| compound | symmetry | theory | bulk modulus [GPa] |
|---|---|---|---|
| Ti4NbN5 | P-6m2 | ML-r2SCAN | 304 |